Machine-learning estimates, not calculations

A boron–beryllium defect pair (B_Hf–Be_i) in m-hafnium oxide was studied in surrogate HSE06, where its binding energy (positive if they attract) (between neutral defects) equals 5.36 eV.
A complex of titanium replacing silicon and an interstitial vanadium atom in 4H-silicon carbide (No. 186) was studied in estimated HSE06, where its binding energy (positive if they attract) (Ti_Si(0) + vanadium_i(+1) → Ti_Si–vanadium_i(+1)) equals 0.84 eV.
Within estimated HSE06, a complex of an interstitial cobalt atom and an interstitial vanadium atom in silicon is found to have a binding energy (positive if they attract) (Fermi level at mid-gap) of 0.18 eV.
Within ML-HSE06, a beryllium–hydrogen defect pair (Be_Al–H_i) in sapphire (alumina) (remark: shallow levels aren't counted) is found to have a transition level above valence band (+1/0) of 0.63 eV.